Estimates for ideal, clean interfaces

tetragonal WB(001)/rhombohedral Sb(0001) by ML-predicted r²SCAN+rVV10 -> interface separation energy 1.38 J/m^2
Li(110) deposited on Al-ended Ti2AlN(0001) by ML-predicted r²SCAN+rVV10 (remark: this method has passed no lab check, and failed one on pairs that react) -> work of interfacial separation per unit area 1.82 J/m^2
tetragonal HfO2(101)/trigonal ZrS2(0001) by ML-predicted r²SCAN+rVV10 -> interface separation energy 0.49 J/m^2
Cmcm NiB(010) on P6/mmm YbSi2(10-11) by ML-predicted r²SCAN+rVV10 -> interface separation energy 2.1 J/m^2
tetragonal Ta2B(001)/cubic SrS(100) by ML-predicted r²SCAN+rVV10 (remark: this method failed a lab check: work of separation) -> interface separation energy 1.21 J/m^2
hexagonal Ti(10-10)/cubic GeTe(100) by ML-predicted r²SCAN+rVV10 (remark: this method failed a lab check: work of separation) -> interface separation energy 3.18 J/m^2
TiSi2-type RuAl2(001)/orthorhombic BaSiO3(001) by ML-predicted r²SCAN+rVV10 -> interface separation energy 0.97 J/m^2
TiO2(101) [I4_1/amd]/monoclinic HfSe3(10-1) by ML-predicted r²SCAN+rVV10 -> interface separation energy 0.69 J/m^2
orthorhombic PdSe2(001)/orthorhombic BaNb2O6(001) by ML-predicted r²SCAN+rVV10 -> interface separation energy 0.33 J/m^2
Fm-3m PbTe(111) on R-3m RbHoS2(10-14) by ML-predicted r²SCAN+rVV10 -> interface separation energy 0.42 J/m^2
P4/mmm NbIr(110) on Fm-3m Fe3Al(110) by ML-predicted r²SCAN+rVV10 -> interface separation energy 4.78 J/m^2
Pa-3 PdAs2(100) on Pm-3m VIr3(100) by ML-predicted r²SCAN+rVV10 -> interface separation energy 3.64 J/m^2
body-centered tetragonal In(001)/tetragonal W5Si3(101) by ML-predicted r²SCAN+rVV10 -> interface separation energy 2.26 J/m^2
P63/m Nb3Se4(11-20) on I4/mmm ZrH2(101) by ML-predicted r²SCAN+rVV10 -> interface separation energy 1.13 J/m^2
HfO2(011) [Pbca]/monoclinic YTaO4(001) by ML-predicted r²SCAN+rVV10 -> interface separation energy 1.88 J/m^2
orthorhombic Cu3Sn(100)/rhombohedral Ge4As2Te7(0001) by ML-predicted r²SCAN+rVV10 (remark: this method failed a lab check: work of separation) -> interface separation energy 0.68 J/m^2
orthorhombic IrSi(011)/cubic ScS(100) by ML-predicted r²SCAN+rVV10 -> interface separation energy 2.12 J/m^2
orthorhombic Cu2GeTe3(101)/hexagonal Ru7B3(0001) by ML-predicted r²SCAN+rVV10 -> interface separation energy 3.11 J/m^2
P63/mmc Re(10-11) on Pmn21 WTe2(001) by ML-predicted r²SCAN+rVV10 -> interface separation energy 1.5 J/m^2
cubic LaN(100)/rhombohedral MgTiO3(01-12) by ML-predicted r²SCAN+rVV10 -> interface separation energy 2.63 J/m^2
Fm-3m Cu(110) on Fm-3m ScSe(100) by ML-predicted r²SCAN+rVV10 -> interface separation energy 1.54 J/m^2
P6/mmm YbSi2(11-21) on Pbam Ti9Se2(010) by ML-predicted r²SCAN+rVV10 -> interface separation energy 2.32 J/m^2
Pt(001) deposited on TiAl-ended Ti3AlN(001) by ML-predicted r²SCAN+rVV10 (remark: this method has passed no lab check, and failed one on pairs that react) -> work of interfacial separation per unit area 5.35 J/m^2
orthorhombic NiSi(001)/cubic Ca(100) by ML-predicted r²SCAN+rVV10 -> interface separation energy 2.17 J/m^2